Properties predicted by machine learning for real and hypothetical materials:

Crystal; Symmetry; Method; Remark; Result
PaAs2(001) deposited on beryllium telluride (110); -; ML-r²SCAN+rVV10 with HSE06 band edges; this method failed a lab check; electron barrier height 1.63 eV
Ca2Rh2Sn3; C2/m; ML-DFT-r2SCAN; -; K0 78 GPa